Machine-learning estimates, not calculations

1. anatase (titanium dioxide), calcium substitutional on titanium neighboring a vacancy on the titanium sublattice: estimated DFT-HSE06 binding energy (positive if they attract) (Ca_Ti(-2) + v_Ti(-4) → Ca_Ti–v_Ti(-6)) -0.45 eV
2. hafnia (Pca2_1, #29), nitrogen substitutional on oxygen neighboring a sodium substitutional on hafnium: ML-predicted DFT-HSE06 binding energy (positive if they attract) (N_O(0) + Na_Hf(-3) → N_O–Na_Hf(-3)) 0.08 eV
3. 4H-SiC (P63mc), Ge on Si's site next to Te on Si's site: estimated DFT-HSE06 binding energy (positive if they attract) (Ge_Si(0) + Te_Si(+1) → Ge_Si–Te_Si(+1)) -0.06 eV
4. hexagonal lanthana (P-3m1, #164), chlorine substitutional on oxygen neighboring a magnesium substitutional on lanthanum: estimated DFT-HSE06 binding energy (positive if they attract) (Cl_O(0) + Mg_La(-1) → Cl_O–Mg_La(-1)) 0.9 eV
5. rutile germania (P4_2/mnm, #136), arsenic substitutional on germanium neighboring a lanthanum substitutional on germanium: ML-predicted DFT-HSE06 binding energy (positive if they attract) (As_Ge(+1) + La_Ge(-1) → As_Ge–La_Ge(0)) 0.68 eV
6. IGZO (P2/m, #10), antisite oxygen on the indium sublattice neighboring an antimony substitutional on gallium, an ordered alloy: ML-predicted DFT-HSE06 binding energy (positive if they attract) (Fermi level at the valence band's top) -0.71 eV
7. CuAu-I ordered In0.5Ga0.5As (P-4m2, #115), copper interstitial neighboring a fluorine interstitial, an ordered alloy: estimated DFT-HSE06 binding energy (positive if they attract) (Fermi level at the valence band's top) 0.27 eV
8. monoclinic zirconium dioxide, selenium substitutional on oxygen neighboring a vanadium interstitial: surrogate DFT-HSE06 binding energy (positive if they attract) (Fermi level at mid-gap) 0.31 eV
9. diamond-cubic Ge (Fd-3m), Na on Ge's site next to Zn on Ge's site: ML-predicted DFT-HSE06 binding energy (positive if they attract) (Na_Ge(+1) + Zn_Ge(-2) → Na_Ge–Zn_Ge(-1)) 1.32 eV
10. wurtzite ZnO (P63mc), interstitial Li next to interstitial Li: ML-predicted DFT-HSE06 binding energy (positive if they attract) (Li_i(+1) + Li_i(+1) → Li_i–Li_i(+2)) -0.32 eV
11. 2H-molybdenum disulphide (P6_3/mmc, #194), germanium substitutional on molybdenum neighboring a copper interstitial: ML-predicted DFT-HSE06 binding energy (positive if they attract) (between neutral defects) 1.62 eV
12. β-Si3N4 (P63/m), S on N's site next to Zn on Si's site: ML-DFT-HSE06 binding energy (positive if they attract) (between neutral defects) 5.51 eV